These calculated values have been blurred a little, so none is exact

Crystal	Space group	Case	Functional	Remark	Result
wurtzite gallium(III) nitride	#186	B–Ga complex (B_{Ga}–Ga_{i})	approximate DFT-HSE06	-	pairing energy (energy cost of separating the pair) for neutral pair from neutral constituents 4.15 eV
4H-carborundum	-	Al–B complex (AlSi–BC)	approximate DFT-HSE06	-	pairing energy (energy cost of separating the pair) for Al_{Si}[-] + B_{C}[-] ⇌ (Al_{Si}-B_{C})[2-] -1.34 eV
monoclinic HfO2	P21/c	S on O's site next to interstitial F	approximate DFT-HSE06	S_O–F_i(+3) can rearrange into a lower defect; S_O–F_i can rearrange into a lower defect; the host may rearrange around S_O–F_i(+3); F_i can rearrange into a lower defect	pairing energy (energy cost of separating the pair) for S_{O}[4+] + F_{i}[-] ⇌ (S_{O}-F_{i})[3+] 2 eV
θ-Al2O3	C2/m	N on O's site next to interstitial H	approximate DFT-HSE06	-	pairing energy (energy cost of separating the pair) for N_{O}[-] + H_{i}[+] ⇌ (N_{O}-H_{i})[0] 2.08 eV
β-gallia	-	O–O complex (O_{i}–O_{i})	approximate DFT-HSE06	-	pairing energy (energy cost of separating the pair) for O_{i}[+] + O_{i}[+] ⇌ (O_{i}-O_{i})[2+] -0.31 eV
zinc-blende gallium(III) antimonide	-	vacancy–H complex (V_{Sb}–H_{i})	approximate DFT-HSE06	v_Sb–H_i can rearrange into a lower defect; v_Sb can rearrange into a lower defect	pairing energy (energy cost of separating the pair) for neutral pair from neutral constituents 2.58 eV
quartz (silicon dioxide)	#154	B–C complex (BSi–CO)	approximate DFT-HSE06	-	pairing energy (energy cost of separating the pair) for B_{Si}[-] + C_{O}[2+] ⇌ (B_{Si}-C_{O})[+] 5.4 eV
monoclinic indium gallium zinc oxide (InGaZnO4)	#10	F–Si complex (FO–SiGa), alloy with ordered site occupancy	approximate DFT-HSE06	-	pairing energy (energy cost of separating the pair) for F_{O}[+] + Si_{Ga}[+] ⇌ (F_{O}-Si_{Ga})[2+] -0.14 eV
diamond cubic elemental silicon	-	Sn–F complex (Sn_{Si}–F_{i})	approximate DFT-HSE06	-	pairing energy (energy cost of separating the pair) for Sn_{Si}[0] + F_{i}[+] ⇌ (Sn_{Si}-F_{i})[+] 0.04 eV